Values estimated by a neural network for possibly hypothetical materials (not first-principles results):

Compound & Symmetry & System & Method & Remark & Result \\
\hline
hafnium platinum aluminum antimonide Hf$_{2}$Pt$_{2}$AlSb & I$\bar{4}$2d, no. 122 & neutral Sb monovacancy, Sb-rich & ML-r2SCAN meta-GGA & - & defect formation energy 4.78 eV \\
La$_{32}$N$_{31}$Se & Pm$\bar{3}$m, no. 221 & (110) face & ML-r2SCAN meta-GGA & - & work function 2.16 eV \\
amorphous Si72Ca11Y9Bi8 oxide & - & - & ML-r2SCAN+rVV10 & a learned potential made the glass & formation energy -2.99 eV/atom \\
Sc$_{2}$Sn$_{2}$Bi$_{3}$As$_{3}$O$_{14}$ & C2, no. 5 & - & ML-r2SCAN+U and HSE06 & - & static permittivity 18.8 \\